Estimates only: a machine-learned model predicted what each named method would give, and no value below is a calculation or measurement. Some random noise has been added.

We consider Mn at an interstitial site taken up by a vacancy on the O sublattice in Al2O3 (C2/m), for which the ML-estimated HSE06 pair stabilization energy (energy saved by combining two neutral defects into a neutral complex) is 3.8 eV.
At the ML-estimated r2SCAN level, the segregation energy for the amorphous Al0.8Y0.2O1.5/Ge(001) interface with an interstitial Cu atom (remark: an idealized interface; a learned potential made the glass) is about -0.95 eV.
For the Mo interstitial attached to a cluster of four Ga substituted next to a vacancy in Si, the interstitial detachment energy (cost of moving the added interstitial far from the cluster, all species neutral) at the ML-estimated HSE06 level of theory is 2.2 eV.
ML-estimated r2SCAN+rVV10 relaxed film-substrate work of separation for Fe(110) on MnP-type NiGe(210) with 12.0 O atoms per square nanometre between them (remark: this method has passed no lab check, and failed one on pairs that react): 1.41 J/m2.
For Co2Si-type Ni2Si(210) coated with Fe(110), with H at a dose of 8.1e14 cm^-2 at the boundary (remark: not checked against measurements), we find the ML-estimated r2SCAN relaxed work of adhesion to be 2.96 J/m².
The short answer is that the ML-estimated HSE06 pair binding energy for the nearest-neighbour configuration of a single N atom replacing Ge and one Ti atom in place of a host Ge atom in Ge (Fd-3m) (remark: all defects neutral) is 2.17 eV.
Q: What is the ML-estimated HSE06 binding energy (separated minus paired, all defects neutral) for a single Ba atom replacing Mo and one Li atom adsorbed on the sheet in adjacent positions in the monolayer MoSe2 lattice? A: 2.2 eV.
The ML-estimated r2SCAN+rVV10 data give the impurity-modified work of separation for the Al(111)/rutile-type SnO2(110) junction incorporating an amount of N equivalent to 0.92 ML (remark: this method failed a lab check: a work of adhesion's change between two substrates) as 2.9 J/m2.
Using ML-estimated r2SCAN, we find that the interface segregation energy for C on the Si sublattice at the junction of Pt2Ge (Fe2P type) and Si(111) (remark: an idealized interface) is 0.3 eV.
For the minimum segregation energy (interface minus semiconductor interior, at the most favourable site) for the Ni interstitial in the interfacial region of BeAu (relaxed from COD 1510595)/Si(111) (remark: an idealized interface), the ML-estimated r2SCAN value is -1.0 eV.
Property: pair binding strength (energy by which the neutral pair lies below its separate neutral constituents); system: substitutional Cd and an interstitial Fe atom side by side in silicon; ML-estimated HSE06 value: 1.65 eV.
When the In_Si substitutional defect at an interface site in the amorphous SiO2/Si(001) stack (remark: an idealized interface; a learned potential made the glass) is treated with ML-estimated r2SCAN, the bulk-to-interface segregation energy is -0.4 eV.
For a system consisting of the Mg_Si substitutional defect at the buried interface of TiSb-covered Si(001) (remark: an idealized interface), the ML-estimated r2SCAN segregation energy (best interface site versus semiconductor bulk, negative values favour pile-up) is about -2.5 eV.
